# Learned estimates of DFT results for known or invented materials (not calculations)

Compound; Symmetry; Case; Functional; Remark; Result
NbMn2N2; P63/mmc; -; ML-r²SCAN; -; bulk modulus 177 GPa
Hf5AuBi2; Cmcm; -; ML-PBEsol+SOC; -; phonon-limited resistivity at 300 K 83 μΩ cm
a-ZrO2-TeO2-ZnO-Bi2O3 (28.1 mol% TeO2, 14.6 mol% ZnO and 4.2 mol% Bi2O3, balance ZrO2); -; -; ML-r2SCAN+rVV10; a learned potential made the glass; formation energy -2.6 eV/atom
La2Pt3ZnAl4; P-4m2; -; ML-r²SCAN; -; estimated band gap 0.0 eV
Cu2InAlTe4; I-42m; substitutional N impurity at the Te site (N(Te)); ML-DD-RSH-CAM; further charges may be stable; transition level above valence band (0/-1) 0.1 eV
Zn2In2GeS6; Cc; -; ML-HSE; -; energy of formation -0.7 eV/atom
Fm-3m ZrC(100) on Pnma TiSi(110); -; -; ML-r2SCAN+rVV10; this method failed a lab check; work of separation 2.2 J/m²
Ag2CdGeS4; Pmn21; substitutional Te impurity at the S site (Te(S)); ML-r2SCAN with HSE06 band edges; further charges may be stable; transition level above valence band (0/-1) 2.0 eV